Formula & Functional & Remark & Young's modulus (Y) [GPa] \\
\hline
a-(TeO$_{2}$)$_{0.56}$(BaO)$_{0.23}$(PbO)$_{0.21}$ & ML-r2SCAN+rVV10 & a learned potential made the glass & 31 \\